Machine-learning estimates for real and hypothetical materials.

| Formula | Space group | Method | Result |
|---|---|---|---|
| La14HfIn14Si8W | P2/c | ML-r²SCAN | colour CIELAB (L*) 77.5 |
| Ca3La3(AlO3)5 | #186 | ML-r²SCAN | size of hydrostatic d 0.40 pC/N |